Surrogate-model predictions

Within estimated r²SCAN+rVV10, Ta2GaC(0001) [P63/mmc] on Pt(110) [Fm-3m] is found to have an ideal work of separation of 6.24 J/m2. HfN(100) [Fm-3m] on Ca3SiO(100) [Pnma] was studied in estimated r²SCAN+rVV10 (remark: this method failed a lab check: work of separation), where its ideal work of separation equals 0.82 J/m2. RuAl(110) bonded to valentinite-type Sb2O3(100) was studied in estimated r²SCAN+rVV10 (remark: this method failed a lab check: a work of adhesion's change between two substrates), where its ideal work of separation equals 0.81 J/m2. NiTiO3(0001) [R-3] on CdS(0001)B [P63mc] was studied in estimated r²SCAN+rVV10, where its ideal work of separation equals 1.45 J/m2.